Estimated by a model fitted to DFT

- monoclinic HfO2, nearest-neighbor pair of interstitial hafnium and tellurium replacing an oxygen atom: ML-HSE06 binding energy of the complex formed via Te_O(0) + Hf_i(+3) → Te_O–Hf_i(+3) 0.66 eV